Surrogate-model predictions

alpha-alumina, tin atom occupying an aluminum lattice site complexed with a titanium atom occupying an aluminum lattice site (SnAl–TiAl)
functional: surrogate HSE06
binding energy (positive if they attract) (Fermi level at the conduction band's bottom): -0.02 eV